Rough figures, taken from calculations and perturbed at random.

Based on approximate r2SCAN+rVV10 with HSE06 band edges, the n-SBH for Ti5Te4 (100) (I4/m) on Sc4C3 (110) (I-43d) (remark: this method failed a lab check: a barrier's change between two metals on one substrate) is estimated at 0.70 eV.
Modelling a Σ3(112) grain boundary in Mo with C in hole 1 with approximate r2SCAN (VASP, on a learned potential's structure, cutoff ev: 450, mesh ang: 32, semicore: True), one finds that the grain boundary segregation energy per defect is about -1.52 eV.
The approximate PBE0 data give the (4+/2+) level relative to the valence band maximum for a vacancy of O next to a vacancy of O in HfO2 (Pca21) as about 4.03 eV.
Approximate r2SCAN | V_Ni-mediated Co_Ni diffusion in nickel | energy of the highest saddle point for an impurity jump | about 1.48 eV
In this work, the (5+/3+) level relative to the valence band maximum for a pair made of a S substitutional on O and a F substitutional on O in monoclinic gallium oxide (remark: the host may rearrange around F_O–S_O(+5); F_O–S_O(+5) may not be converged) at the approximate r2SCAN level is -0.05 eV.
The table lists the approximate HSE06 pairing energy (neutral defects, energy released on pairing) for a pair made of substitutional N and substitutional Au in silicon as about 2.07 eV.
Checked the approximate HSE06 + SOC electron barrier height shift for an amorphous Ti0.62(Si,Ge)0.38 contact on Si0.5Ge0.5 (sample 3) with S next to 4 Ti, 2 Ge and 1 Si atoms at void site 3 of the film and got 0.05 eV.
For the WSeS/MoS2 vdW heterojunction, approximate r2SCAN+rVV10 with HSE06 band edges gives the band offset CBM(WSeS) − CBM(MoS2) as 0.3 eV.
The predicted (0/2-) level relative to the valence band maximum for a pair made of a F substitutional on O and a B substitutional on Si in alpha-quartz silica (remark: B_Si–F_O(-2) has rearranged away from the named sites), using approximate PBE0, is about 7.6 eV.
